Surrogate-model predictions for materials that may not exist:

[ML-hybrid DFT (HSE06)] InSrP (Cm, #8): predicted band gap = 0.15 eV
[ML-hybrid DFT (HSE06)] PuLu3Li4S8 (P-1, #2): predicted band gap = 2.43 eV